The ML-estimated energy gap of BiFeS (room temperature) is 0.00 eV.
The ML-estimated θ_D of FePd2Se2 (room temperature) is 239 kelvin.
The ML-estimated θ_D of Sm2Ga3Ir (room temperature) is 314 kelvin.
The ML-estimated heat of formation of PtTa3Cs2F21 (room temperature) is -3.0 eV/atom.
The ML-estimated a lattice parameter of C0.92Te0.08 (P6_3/mmc) (room temperature) is 4.629 ångströms.
The ML-estimated static dielectric constant of SnN6C8 [P31m] (room temperature) is 4.63.
The ML-estimated energy gap of CuGa0.24In0.76Te2 (room temperature) is 1.10 eV.
The ML-estimated bulk modulus of Zn0.77Cd0.23Se (room temperature) is 57 GPa.